Neural-network predictions (not simulated directly):

| crystal | method | unrelaxed work of adhesion [J/m²] |
|---|---|---|
| monolayer Sb2Te3 on TiN(100) | ML-r2SCAN+rVV10 | 0.7 |
| single-layer germanium monosulfide on a rhenium(10-10) electrode | ML-r2SCAN+rVV10 | 3.6 |
| single-layer tin selenide on a nickel(111) electrode | ML-r2SCAN+rVV10 | 1.7 |
| single-layer bismuth telluride on a palladium(100) electrode | ML-r2SCAN+rVV10 | 2.4 |
| single-layer molybdenum ditelluride on a lead(111) electrode | ML-r2SCAN+rVV10 | 0.4 |
| single-layer bismuth oxychloride on a cobalt(0001) electrode | ML-r2SCAN+rVV10 | 0.5 |
| single-layer tin diselenide on an iridium oxide (110) electrode | ML-r2SCAN+rVV10 | 0.7 |
| single-layer tin monosulfide on a lead(100) electrode | ML-r2SCAN+rVV10 | 0.4 |
| monolayer PdSe2 on Zn(10-10) | ML-r2SCAN+rVV10 | 0.5 |
| monolayer SnO on Ir(100) | ML-r2SCAN+rVV10 | 2.8 |
| monolayer ZrSe3 on RuAl(110) | ML-r2SCAN+rVV10 | 2.4 |
| single-layer phosphorene on a copper(110) electrode | ML-r2SCAN+rVV10 | 1.7 |
| single-layer hafnium diselenide on a palladium(110) electrode | ML-r2SCAN+rVV10 | 1.4 |
| single-layer α-In2Se3 (octahedral indium down) on a tungsten disilicide (110) electrode | ML-r2SCAN+rVV10 | 1.4 |
| single-layer platinum disulfide on a titanium disulfide electrode | ML-r2SCAN+rVV10 | 0.3 |
| single-layer palladium disulfide on a zirconium silicon sulfide electrode | ML-r2SCAN+rVV10 | 0.3 |